Calculated results with some random noise added

A nearest-neighbor N_{i}–Sc_{Al} pair in wurtzite AlN was studied in approximate HSE06, where its pair binding energy (positive means attraction) for EF at the VBM equals -0.15 eV. Within approximate HSE06, a nearest-neighbor Sn_{Hf}–Nb_{Hf} pair in baddeleyite-type HfO2 is found to have a pair binding energy (positive means attraction) for neutral pair from neutral constituents of 0.06 eV. A nearest-neighbor Ca_{Ga}–Al_{Ga} pair in monoclinic Ga2O3 was studied in approximate HSE06, where its pair binding energy (positive means attraction) for Al_{Ga}^{0} + Ca_{Ga}^{0} ⇌ (Al_{Ga}-Ca_{Ga})^{0} equals 0.05 eV. B on C's site next to interstitial O in 4H-SiC (P63mc) was studied in approximate HSE06, where its pair binding energy (positive means attraction) for EF at the CBM equals -0.77 eV. A nearest-neighbor S_{N}–P_{N} pair in hexagonal GaN was studied in approximate HSE06, where its pair binding energy (positive means attraction) for neutral pair from neutral constituents equals -0.14 eV.